# Properties predicted by machine learning for real and hypothetical materials (not first-principles results)

[ML-r2SCAN with hybrid band edges] a-Ti₀.₆Y₀.₄O₁.₈/GaAs interface (remark: a learned potential made the glass; this method failed a lab check): electron barrier = 1.1 eV
[ML-r2SCAN with hybrid band edges] a-Y₂O₃/Ge₇Sn interface (remark: a learned potential made the glass; this method failed a lab check): electron barrier = 2.8 eV
[ML-r2SCAN with hybrid band edges] a-Hf₀.₇Y₀.₃O₁.₁₃P₀.₄₈/GaN interface (remark: a learned potential made the glass; this method failed a lab check): electron barrier = 1.1 eV
[ML-r2SCAN with hybrid band edges] a-Al₂Ba₂O₅/monolayer WS₂ interface (remark: a learned potential made the glass; this method failed a lab check): electron barrier = 3.2 eV
[ML-r2SCAN with hybrid band edges] amorphous Ga0.6Y0.4O0.91N0.39 on 4H-SiC (remark: a learned potential made the glass; this method failed a lab check): electron barrier = -0.6 eV
[ML-r2SCAN with hybrid band edges] a-Ga₂O₃/Ga₂AsP interface (remark: a learned potential made the glass; this method failed a lab check): electron barrier = -0.5 eV
[ML-r2SCAN with hybrid band edges, after melting in r2SCAN] a-Zr₀.₆Al₀.₄O₁.₁N₀.₄₇/GaAs interface (remark: this method failed a lab check): electron barrier = 1.2 eV
[ML-r2SCAN with hybrid band edges] amorphous Zr0.7P0.3O2.15 on monolayer WS2 (remark: a learned potential made the glass; this method failed a lab check): electron barrier = 1.6 eV
[ML-r2SCAN with hybrid band edges] a-Si₀.₈In₀.₂O₁.₉/Si interface (remark: a learned potential made the glass; this method failed a lab check): electron barrier = 1.3 eV
[ML-r2SCAN with hybrid band edges] a-Y₀.₇Hf₀.₃ON₀.₄₃/GaN interface (remark: a learned potential made the glass; this method failed a lab check): electron barrier = 1.1 eV
[ML-r2SCAN with hybrid band edges] amorphous Mg0.8Hf0.2O1.2 on GaN (remark: a learned potential made the glass; this method failed a lab check): electron barrier = 1.2 eV
[ML-r2SCAN with hybrid band edges] a-B₀.₆Ti₀.₄O₁.₇/monolayer MoSe₂ interface (remark: a learned potential made the glass; this method failed a lab check): electron barrier = 0.6 eV
[ML-r2SCAN with hybrid band edges] a-SiO₀.₈N₀.₈/InP interface (remark: a learned potential made the glass; this method failed a lab check): electron barrier = 3.6 eV
[ML-r2SCAN with hybrid band edges, after melting in r2SCAN] amorphous Sc0.6Ga0.4O1.5 on GaAs (remark: this method failed a lab check): electron barrier = 1.4 eV
[ML-r2SCAN with hybrid band edges] a-B₀.₉Nb₀.₁O₁.₆/GaN interface (remark: a learned potential made the glass; this method failed a lab check): electron barrier = 2.7 eV
[ML-r2SCAN with hybrid band edges] amorphous Sc0.6Y0.4O0.91N0.39 on InGaAs2 (remark: a learned potential made the glass; this method failed a lab check): electron barrier = 2.2 eV
[ML-r2SCAN with hybrid band edges] a-AlO₁.₂₉N₀.₁₄/Ge interface (remark: a learned potential made the glass; this method failed a lab check): electron barrier = 2.6 eV
[ML-r2SCAN with hybrid band edges] a-Sb₀.₇Si₀.₃O₂.₃₅/4H-SiC interface (remark: a learned potential made the glass; this method failed a lab check): electron barrier = -0.5 eV
[ML-r2SCAN with hybrid band edges] a-Lu₀.₉Ga₀.₁O₁.₅/GaN interface (remark: a learned potential made the glass; this method failed a lab check): electron barrier = 1.2 eV
[ML-r2SCAN with hybrid band edges] amorphous La0.6Hf0.4O1.46N0.16 on monolayer WS2 (remark: a learned potential made the glass; this method failed a lab check): electron barrier = 3.0 eV
[ML-r2SCAN with hybrid band edges] a-Lu₀.₉Al₀.₁O₁.₅/monolayer MoS₂ interface (remark: a learned potential made the glass; this method failed a lab check): electron barrier = 3.2 eV
[ML-r2SCAN with hybrid band edges] a-Nb₀.₉Si₀.₁O₂.₄₅/monolayer MoTe₂ interface (remark: a learned potential made the glass; this method failed a lab check): electron barrier = -0.3 eV
[ML-r2SCAN with hybrid band edges] a-Ge₀.₈Si₀.₂O₂/4H-SiC interface (remark: a learned potential made the glass; this method failed a lab check): electron barrier = 0.5 eV
[ML-r2SCAN with hybrid band edges] a-Ga₀.₆Ti₀.₄O₂/GaN interface (remark: a learned potential made the glass; this method failed a lab check): electron barrier = 1.3 eV
[ML-r2SCAN with hybrid band edges] a-Hf₀.₇Ti₀.₃O₁.₇₁N₀.₁₉/4H-SiC interface (remark: a learned potential made the glass; this method failed a lab check): electron barrier = 0.0 eV
[ML-r2SCAN with hybrid band edges] a-Ga₀.₅Ba₀.₅O₁.₇₁N₀.₁₉/GaN interface (remark: a learned potential made the glass; this method failed a lab check): electron barrier = 1.3 eV
[ML-r2SCAN with hybrid band edges] amorphous Sc0.5Ba0.5O1.07N0.12 on monolayer MoTe2 (remark: a learned potential made the glass; this method failed a lab check): electron barrier = 2.6 eV
[ML-r2SCAN with hybrid band edges] a-Lu₀.₉Hf₀.₁O₁.₅₅/GaN interface (remark: a learned potential made the glass; this method failed a lab check): electron barrier = 1.4 eV
[ML-r2SCAN with hybrid band edges] a-P₀.₈Si₀.₂O₁.₆/4H-SiC interface (remark: a learned potential made the glass; this method failed a lab check): electron barrier = 4.4 eV
[ML-r2SCAN with hybrid band edges] a-BO₁.₂₉N₀.₁₄/InSb interface (remark: a learned potential made the glass; this method failed a lab check): electron barrier = 5.1 eV
[ML-r2SCAN with hybrid band edges] amorphous Zr0.8Al0.2O2 on 4H-SiC (remark: a learned potential made the glass; this method failed a lab check): electron barrier = 0.5 eV
[ML-r2SCAN with hybrid band edges] a-Si₀.₇Zr₀.₃O₁.₄₅N₀.₃₆/GaN interface (remark: a learned potential made the glass; this method failed a lab check): electron barrier = 2.5 eV